These calculated values have been blurred a little, so none is exact

Q: What does approximate HSE06 give for Zn occupying one Al site and the La_Al substitutional defect on neighbouring sites in α-Al2O3?
A: The binding energy of the complex formed via La_Al(+1) + Zn_Al(0) → La_Al–Zn_Al(+1) is 0.55 eV.

Q: What does approximate HSE06 give for an Al_Hf substitution next to substitutional Si on the Hf sublattice in ferroelectric orthorhombic HfO2?
A: The energy gain upon Al_Hf(0) + Si_Hf(0) → Al_Hf–Si_Hf(0) is 1 eV.

Task: estimate the approximate HSE06 result for the Ga_Ge-V_Ge complex in diamond-cubic Ge [Fd-3m].
Answer: binding energy, neutral complex from neutral partners 0.63 eV

Q: What does approximate HSE06 give for the Si_Hf-Si_Hf pair in hafnon (HfSiO4)?
A: The binding energy of the +2 complex is 1.89 eV.

Task: estimate the approximate HSE06 result for substitutional Si on the As site as a nearest neighbour of Si substituting for B in cubic BAs [F-43m].
Answer: reaction energy gain for Si_As(-1) + Si_B(+1) → Si_As–Si_B(0) 0.64 eV

Task: estimate the approximate HSE06 result for a nearest-neighbor pair of Li in place of one Ga atom and Cl in place of one O atom in β-Ga2O3.
Answer: binding energy (positive if they attract) (Fermi level at mid-gap) 1.86 eV

Q: What does approximate HSE06 give for the 1NN complex of a single H interstitial with one Al atom in place of a host Zn atom in zinc-blende ZnTe?
A: The binding energy at E_F = the conduction band's bottom is 1.22 eV.

Q: What does approximate HSE06 give for the F_S-Re_Mo complex in molybdenite (MoS2) [P63/mmc] (remark: the donor level of Re_Mo is probably too deep)?
A: The binding energy evaluated at the valence band's top is -0.08 eV.

Task: estimate the approximate HSE06 result for La on Zr's site next to Y on Zr's site in Hf0.5Zr0.5O2 in hafnia's polar orthorhombic form, with Hf and Zr in alternate (001) planes (remark: the host may rearrange around La_Zr–Y_Zr(+1); the host may rearrange around La_Zr(+1)).
Answer: binding energy (attraction positive) for La_Zr(+1) + Y_Zr(0) → La_Zr–Y_Zr(+1) 1.06 eV

Q: What does approximate HSE06 give for the Cl_O substitutional defect and the F-on-O substitution side by side in wurtzite ZnO [P63mc]?
A: The binding energy (positive if they attract) (Fermi level at the conduction band's bottom) is -0.45 eV.

Task: estimate the approximate HSE06 result for Te in place of one P atom beside S in place of one P atom in zinc-blende GaP [F-43m] (remark: the host may rearrange around S_P–Te_P(0)).
Answer: binding energy in the neutral charge state 1 eV

Q: What does approximate HSE06 give for a nearest-neighbor pair of a N_i interstitial and C substituting for Ga in alpha-GaN?
A: The binding energy (Fermi level at the valence band's top) is 1.46 eV.

Q: What does approximate HSE06 give for the nearest-neighbour configuration of one La atom in place of a host Zr atom and the Sr_Zr substitutional defect in monoclinic ZrO2?
A: The Fermi-level-dependent binding energy at the conduction band's bottom is -0.23 eV.

Task: estimate the approximate HSE06 result for N in place of one O atom beside substitutional Ca on the La sublattice in rhombohedral LaAlO3 [R-3c] (remark: the host may rearrange around Ca_La–N_O(0)).
Answer: binding energy of the neutral pair 1.51 eV

Task: estimate the approximate HSE06 result for a single C vacancy with substitutional Be on the C site as its nearest neighbour in diamond (C).
Answer: binding energy of the complex formed via Be_C(0) + v_C(+1) → Be_C–v_C(+1) 4.84 eV

Q: What does approximate HSE06 give for a nearest-neighbor pair of a missing silicon atom and a carbon atom occupying a silicon site in diamond cubic Si [Fd-3m]?
A: The binding energy (positive if they attract) (C_Si(0) + v_Si(+1) → C_Si–v_Si(+1)) is 0.28 eV.

Q: What does approximate HSE06 give for Cu on Ga's site next to Mg on Ga's site in cubic GaAs?
A: The charge-conserving binding energy for Cu_Ga(-1) + Mg_Ga(-1) → Cu_Ga–Mg_Ga(-2) is -0.33 eV.

Task: estimate the approximate HSE06 result for a nearest-neighbor pair of a Zn atom occupying a Ga site and Zn at a Ga site in zinc-blende GaSb.
Answer: binding energy (positive if they attract) (between neutral defects) -0.41 eV

Task: estimate the approximate HSE06 result for the O interstitial paired with interstitial H at nearest-neighbour distance in InGaZnO4 [P2/m] (an ordered alloy).
Answer: binding energy (Fermi level at mid-gap) 0.05 eV

Task: estimate the approximate HSE06 result for Si on the Ga sublattice as a nearest neighbour of an interstitial H atom in CuAu-I ordered InGaAs2 (an ordered alloy) (remark: Si_Ga–H_i(+2) can rearrange into a lower defect).
Answer: charge-conserving binding energy for Si_Ga(+1) + H_i(+1) → Si_Ga–H_i(+2) -0.69 eV

Task: estimate the approximate HSE06 result for N at a site normally held by O immediately neighbouring the N_O substitutional defect in MgO [Fm-3m].
Answer: charge-neutral pair binding energy 0.6 eV

Task: estimate the approximate HSE06 result for the Si_Al-Si_Al complex in cubic AlAs.
Answer: stabilization energy of the pair in Si_Al(+1) + Si_Al(+1) → Si_Al–Si_Al(+2) -0.36 eV

Task: estimate the approximate HSE06 result for the Sc_Si-O_i complex in 4H-SiC.
Answer: binding energy of the neutral pair 1.22 eV

Task: estimate the approximate HSE06 result for a complex of a hafnium atom occupying an aluminum site and zinc on the aluminum site in w-AlN.
Answer: complex binding energy with E_F at the conduction band's bottom -0.07 eV

Q: What does approximate HSE06 give for N on P's site next to Sn on In's site in zinc-blende InP?
A: The energy released by the reaction N_P(0) + Sn_In(+1) + e⁻ → N_P–Sn_In(0) is 0.05 eV.

Q: What does approximate HSE06 give for the Cu interstitial as a nearest neighbour of substitutional S on the O site in low quartz (SiO2) (remark: the host may rearrange around S_O–Cu_i(-1); the host may rearrange around Cu_i(-1))?
A: The binding energy for S_O(0) + Cu_i(-1) → S_O–Cu_i(-1) is 1.32 eV.

Q: What does approximate HSE06 give for an extra O atom between lattice sites in the first coordination shell of Ga at a site normally held by In in bixbyite In2O3 [Ia-3]?
A: The binding energy (positive if they attract) (Ga_In(0) + O_i(0) → Ga_In–O_i(0)) is 0.39 eV.

Q: What does approximate HSE06 give for Sb on Si's site next to Sb on Si's site in zinc-blende SiGe [F-43m] (an ordered alloy)?
A: The E_B (neutral) is -0.79 eV.

Task: estimate the approximate HSE06 result for Ge on La's site next to a vacancy of La in A-La2O3 (remark: the host may rearrange around Ge_La–v_La(-4); Ge_La–v_La(-4) may not be converged; Ge_La–v_La can rearrange into a lower defect).
Answer: stabilization energy of the pair in Ge_La(-1) + v_La(-3) → Ge_La–v_La(-4) -0.24 eV

Task: estimate the approximate HSE06 result for a complex of an O_F substitution and O replacing a F atom in CaF2 [Fm-3m] (remark: the host may rearrange around O_F(+1)).
Answer: binding energy (positive if they attract) (O_F(0) + O_F(+1) → O_F–O_F(+1)) 4.05 eV

Q: What does approximate HSE06 give for the nearest-neighbour pair of a single F atom replacing O and F substituting for O in cubic Y2O3 [Ia-3]?
A: The complex binding energy, F_O(-1) + F_O(-1) → F_O–F_O(-2) is 0.12 eV.

Q: What does approximate HSE06 give for the P_Se-V_W pair in 2H-WSe2 [P63/mmc] (remark: P_Se–v_W can rearrange into a lower defect)?
A: The binding energy (positive if they attract) (P_Se(-1) + v_W(-1) → P_Se–v_W(-2)) is -0.69 eV.